Task: estimate the ML-r2SCAN result for In12Mo2Pd5Pt5 (Cmmm).
Answer: K 138 GPa

Task: estimate the ML-r2SCAN result for Li17Ca2NbCu4N10 (Pm-3).
Answer: K 81 GPa

Task: estimate the ML-r²SCAN+rVV10 result for BiGaTeS2 (P21/m).
Answer: K 24 GPa

Q: What does ML-r2SCAN give for V3Ga5Pd15Pt2 (I-4m2)?
A: The K is 178 GPa.

Task: estimate the ML-r2SCAN result for BaNiSi (P213).
Answer: K 71 GPa

Q: What does ML-r²SCAN+rVV10 give for Ba2N2S (C2/c)?
A: The K is 49 GPa.

Task: estimate the ML-r2SCAN result for Sr6SmY4Mn2P10 (I4/mmm).
Answer: K 59 GPa

Q: What does ML-r2SCAN give for Sc4COSe2 (P2/m)?
A: The K is 120 GPa.

Task: estimate the ML-r2SCAN result for La3CuPt2In3 (P-62m).
Answer: K 84 GPa

Q: What does ML-r²SCAN+U+rVV10 give for TlMo2O2F7 (P-1)?
A: The K is 26 GPa.

Task: estimate the ML-r2SCAN result for V2MnPd9 (P4/mmm).
Answer: K 176 GPa

Q: What does ML-r2SCAN give for DyNi4Ag (F-43m)?
A: The K is 152 GPa.

Task: estimate the ML-r2SCAN result for CaHf4C5 (Immm).
Answer: K 193 GPa

Task: estimate the ML-r2SCAN result for La3Cu3Ag (C2/m).
Answer: K 51 GPa

Q: What does ML-r²SCAN+rVV10 give for La6AlAg5 (C2/m)?
A: The K is 53 GPa.

Task: estimate the ML-r²SCAN+rVV10 result for BaAgCrTe3 (P21/m).
Answer: K 41 GPa